Learned estimates of DFT results for materials that may not exist:

ML-DFT-r2SCAN gives amorphous Y80Ni11Al6Si3 oxynitride with 50% N (remark: a learned potential made the glass) a static relative permittivity εr of 20.
ML-DFT-r2SCAN gives amorphous La61Zr31Si8 oxynitride with 43% N (remark: a learned potential made the glass) a static relative permittivity εr of 27.
ML-DFT-r2SCAN gives non-crystalline AsSbTe (atomic ratio As:Sb:Te = 67:13:20) (remark: a learned potential made the glass) a static relative permittivity εr of 26.
ML-DFT-r2SCAN predicts that non-crystalline TaGeSe (atomic ratio Ta:Ge:Se = 30:25:45) (remark: a learned potential made the glass) has a static relative permittivity εr of 18.
ML-DFT-r2SCAN predicts that amorphous Ge21S43Te36 (remark: a learned potential made the glass) has a static relative permittivity εr of 12.
ML-DFT-r2SCAN predicts that non-crystalline Si–Al–O–N (34.9 at.% Si, 4.8 at.% Al, 27.2 at.% O and 33.2 at.% N) (remark: a learned potential made the glass) has a static relative permittivity εr of 6.9.
ML-DFT-r2SCAN gives non-crystalline AsSeS (atomic ratio As:Se:S = 18:69:13) (remark: a learned potential made the glass) a static relative permittivity εr of 9.
ML-DFT-r2SCAN predicts that non-crystalline Si–Mg–B–O (27.4 at.% Si, 5.3 at.% Mg, 2.8 at.% B and 64.4 at.% O) (remark: a learned potential made the glass) has a static relative permittivity εr of 4.5.
ML-DFT-r2SCAN predicts that amorphous Al24Sb11La65 (remark: a learned potential made the glass) has a static relative permittivity εr of 21.
ML-DFT-r2SCAN predicts that non-crystalline Si–In–Zr–Ga–O (11.1 at.% Si, 9.7 at.% In, 9.3 at.% Zr, 5.7 at.% Ga and 64.1 at.% O) (remark: a learned potential made the glass) has a static relative permittivity εr of 12.
ML-DFT-r2SCAN gives non-crystalline SiCN:H (52 at.% Si, 17 at.% C, 26 at.% N and 5 at.% H, ρ = 2.424 g/cm³) (remark: a learned potential made the glass) a static relative permittivity εr of 11.
ML-DFT-r2SCAN gives amorphous Lu52Ba48 oxynitride with 6% N (remark: a learned potential made the glass) a static relative permittivity εr of 16.
ML-DFT-r2SCAN gives non-crystalline Si–Nb–Mg–O (29.9 at.% Si, 2 at.% Nb, 1.7 at.% Mg and 66.4 at.% O) (remark: a learned potential made the glass) a static relative permittivity εr of 4.4.
ML-DFT-r2SCAN predicts that non-crystalline Sn–In–Ga–O (20.5 at.% Sn, 13.3 at.% In, 2.2 at.% Ga and 64.1 at.% O) (remark: a learned potential made the glass) has a static relative permittivity εr of 15.
ML-DFT-r2SCAN predicts that non-crystalline Sn–Zr–Ga–In–O (14.8 at.% Sn, 9.5 at.% Zr, 6 at.% Ga, 4.9 at.% In and 64.9 at.% O) (remark: a learned potential made the glass) has a static relative permittivity εr of 16.
ML-DFT-r2SCAN gives amorphous La67Nb33 oxide (remark: a learned potential made the glass) a static relative permittivity εr of 24.
ML-DFT-r2SCAN predicts that amorphous In12Ge9Se79 (remark: a learned potential made the glass) has a static relative permittivity εr of 12.
ML-DFT-r2SCAN predicts that amorphous Bi93La7 oxide (remark: a learned potential made the glass) has a static relative permittivity εr of 25.
ML-DFT-r2SCAN predicts that non-crystalline Bi–Zr–Al–O (26.1 at.% Bi, 8.1 at.% Zr, 4.2 at.% Al and 61.6 at.% O) (remark: a learned potential made the glass) has a static relative permittivity εr of 24.
ML-DFT-r2SCAN gives non-crystalline Si–Zr–O–N (29 at.% Si, 7.7 at.% Zr, 43 at.% O and 20.3 at.% N) (remark: a learned potential made the glass) a static relative permittivity εr of 8.
ML-DFT-r2SCAN predicts that non-crystalline Hf–Zr–Mg–O (18.3 at.% Hf, 11.3 at.% Zr, 5.6 at.% Mg and 64.8 at.% O) (remark: a learned potential made the glass) has a static relative permittivity εr of 20.
ML-DFT-r2SCAN predicts that non-crystalline MgCNH (atomic ratio Mg:C:N:H = 25:11:23:41, ρ = 2.212 g/cm³) (remark: a learned potential made the glass) has a static relative permittivity εr of 8.
ML-DFT-r2SCAN gives non-crystalline In–Ga–Ta–O–N (15.7 at.% In, 14.9 at.% Ga, 8.6 at.% Ta, 47.4 at.% O and 13.4 at.% N) (remark: a learned potential made the glass) a static relative permittivity εr of 17.
ML-DFT-r2SCAN gives amorphous Zr65Si35 oxynitride with 14% N (remark: a learned potential made the glass) a static relative permittivity εr of 16.